Estimated by a model fitted to DFT

According to ML-estimated HSE06, the Y_Hf-Li_i pair in baddeleyite-type HfO2 (remark: shallow levels aren't counted) has a +1/0 level relative to the VBM of 0.28 eV.